These calculated values have been blurred a little, so none is exact

anatase titania (I4$_{1}$/amd, #141), oxygen–titanium divacancy (V$_{\mathrm{O}}$–V$_{\mathrm{Ti}}$); approximate hybrid DFT (HSE06) (remark: the host may rearrange around v_O–v_Ti(+1); the host may rearrange around v_Ti(-1)); binding energy (V$_{\mathrm{O}}^{+2}$ + V$_{\mathrm{Ti}}^{-1}$ → (V$_{\mathrm{O}}$–V$_{\mathrm{Ti}}$)$^{+1}$, positive if bound): 1.03 eV
rhombohedral lanthanum aluminum oxide, F–N complex (F$_{\mathrm{O}}$–N$_{\mathrm{O}}$); approximate hybrid DFT (HSE06); E(+4/+5) - E$_{VBM}$: 0.57 eV
wurtzite gallium(III) nitride, C–Mn complex (C$_{\mathrm{N}}$–Mn$_{\mathrm{Ga}}$); approximate hybrid DFT (HSE06); binding energy (C$_{\mathrm{N}}^{-1}$ + Mn$_{\mathrm{Ga}}^{0}$ → (C$_{\mathrm{N}}$–Mn$_{\mathrm{Ga}}$)$^{-1}$, positive if bound): 0.9 eV
carbon (Fd$\bar{3}$m, #227), Sn–C complex (Sn$_{\mathrm{C}}$–C$_{\mathrm{i}}$); approximate hybrid DFT (HSE06) (remark: Sn_C–C_i(0) may not be converged; Sn_C–C_i(-1) may not be converged); E(−1/0) - E$_{VBM}$: 3.33 eV
β-carborundum, C–vacancy complex (C$_{\mathrm{Si}}$–V$_{\mathrm{Si}}$); approximate hybrid DFT (HSE06) (remark: C_Si–v_Si(+1) can rearrange into a lower defect; C_Si–v_Si can rearrange into a lower defect; v_Si(+1) can rearrange into a lower defect; v_Si can rearrange into a lower defect); binding energy (C$_{\mathrm{Si}}^{0}$ + V$_{\mathrm{Si}}^{+1}$ → (C$_{\mathrm{Si}}$–V$_{\mathrm{Si}}$)$^{+1}$, positive if bound): 1.16 eV
bulk 2H-tungsten(IV) selenide, diffusion of the N$_{\mathrm{Se}}$-V$_{\mathrm{Se}}$ complex, +1 charge state; approximate DFT (r2SCAN); E$_{mig}$ within the (0 0 1) plane: 3.2 eV
hexagonal lanthanum(III) oxide, Hf–Sr complex (Hf$_{\mathrm{La}}$–Sr$_{\mathrm{La}}$); approximate hybrid DFT (HSE06) (remark: a level of Hf_La(0) may be missing); binding energy (neutral pair from neutral constituents, positive if bound): 4.7 eV
elemental silicon-I, Sb–N complex (Sb$_{\mathrm{Si}}$–N$_{\mathrm{i}}$); approximate hybrid DFT (HSE06); binding energy (neutral pair from neutral constituents, positive if bound): 0.88 eV
SiO2 (P3221), Pt migration by the interstitial mechanism, α-quartz, charge +2; approximate DFT (r2SCAN); migration barrier height along [0 0 1]: 0.69 eV
corundum (aluminium oxide), Si–Y complex (Si$_{\mathrm{Al}}$–Y$_{\mathrm{Al}}$); approximate hybrid DFT (HSE06); binding energy (E$_{F}$ at the VBM, positive if bound): -0.06 eV
zircon-type ZrSiO$_{4}$, interstitial Au (Au$_{\mathrm{i}}$) diffusion, -1 charge state; approximate DFT (r2SCAN); migration barrier height along [0 0 1]: 0.25 eV
AlAs (F-43m), Br migration by the interstitial mechanism, zinc-blende, charge +1; approximate hybrid DFT (HSE06); migration barrier for 3D diffusion: 1.24 eV